Surrogate-model predictions

compound & theory & remark & W$_{sep}$ [J/m^2] \\
\hline
tetragonal RbAlF$_{4}$(100)/rhombohedral Ba$_{3}$Nb$_{2}$O$_{8}$(0001) interface & estimated r2SCAN+rVV10 & - & 0.51 \\
rhombohedral NiS(02$\bar{2}$1)/B2 PrHg(110) interface & estimated r2SCAN+rVV10 & - & 2.48 \\
Al(001) deposited on TiSi$_{2}$(010) (C54 type) & estimated r2SCAN+rVV10 & this method has passed no lab check, and failed one on pairs that react & 2.58 \\
hexagonal SrCuAs(0001)/hexagonal ZnS(10$\bar{1}$0) interface & estimated r2SCAN+rVV10 & - & 0.78 \\
Ta(110) deposited on Zr-terminated 211 MAX-type Zr$_{2}$SnC(0001) & estimated r2SCAN+rVV10 & this method has passed no lab check, and failed one on pairs that react & 4.09 \\
I41/a BaMoO4(112) on R-3m CdCN2(11-20) & estimated r2SCAN+rVV10 & - & 0.74 \\
orthorhombic SrSn(001)/fcc Cu(110) interface & estimated r2SCAN+rVV10 & - & 1.76 \\
cubic HoTl(111)/tetragonal Nb$_{3}$B$_{2}$(111) interface & estimated r2SCAN+rVV10 & - & 3.3 \\
trigonal Ti$_{6}$O(0001)/monoclinic TaSb$_{2}$(001) interface & estimated r2SCAN+rVV10 & - & 3.92 \\
cubic perovskite SrMnO$_{3}$(100)/spinel MgSc$_{2}$S$_{4}$(100) interface & estimated r2SCAN+rVV10 & - & 1.79 \\
hexagonal close-packed Os(0001)/cubic LuMg(111) interface & estimated r2SCAN+rVV10 & - & 3.82 \\
cubic Laves phase MgCu$_{2}$(100)/cubic TaN(100) interface & estimated r2SCAN+rVV10 & - & 1.81 \\